Estimates, from a fitted model

ML-estimated Debye temperature [K]:
LuBiCu4 (F-43m): 233
Tb3CuRe3Ge2: 283
Ba3Co2O6: 303
Te2TiCu: 207
CaGeAs (P6_3/mmc, No. 194): 290
NaGa0.02Fe0.98Ge: 287
Cu4Ge2PdS7: 312
CeIn2Si2: 249
Zr6YB6: 532
CdP2Pt2: 229
Ca3.84Ni10.16P7: 429
TmBiO: 185
Ba0.85As11.4Ir4P0.6: 306
Co0.06Mn4.94Ge2: 371
Cs2Rh: 88.9
PrOs2Sn2: 234
CdErPd4 (F-43m): 255
GeB2W5: 404
Mn4Re2Te8: 163
MgSnAs2: 265
BaCo2Ge9: 318
SrRb2GeSe4: 172
KBi(CrO4)2: 277
NaAlSi2S6: 317
FRhSe: 252
LaAlRu4: 243
SrGa0.61Al0.39Si: 322
SrAsPt3 (P4/nmm, No. 129): 189
YAg7.01Ga4.99: 253
CaMg(GeO3)2: 519
Ta2CoAs2O11: 389
FeAlNi2: 394